Estimates, from a fitted model

Columns: ML-estimated low-frequency dielectric constant; ML-estimated bulk modulus [GPa]; ML-estimated band gap [electron volts]
Ca0.92Sr0.08O 13 111 6.62
Cs1 H4 O5 P1 5.6 20.9 6.87
Ca1 O6 Si2 Sr1 8 95 7.29